Surrogate-model predictions

With ML-HSE06, we obtain for the V_O–Co_i pair in monoclinic HfO2 an Eb for (V_O-Co_i) (q = -3) from V_O (q = -2) + Co_i (q = -1) (> 0 is attractive) of 1.25 eV.
Calculations on the P_O–V_O pair in zincite (ZnO) with ML-estimated HSE06 yield an Eb for Fermi energy at the valence band edge (> 0 is attractive) of -0.99 eV.
Calculations on Be on Ga's site next to Hf on Ga's site in wurtzite GaN (space group P63mc) with estimated HSE06 yield an Eb for (Be_Ga-Hf_Ga) (q = 0) from Be_Ga (q = -1) + Hf_Ga (q = +1) (> 0 is attractive) of 0.59 eV.
With ML-HSE06, we obtain for Mo on Al's site next to Nb on Al's site in alpha-Al2O3 (space group R-3c) an Eb for (Mo_Al-Nb_Al) (q = +5) from Mo_Al (q = +3) + Nb_Al (q = +2) (> 0 is attractive) of -2.13 eV.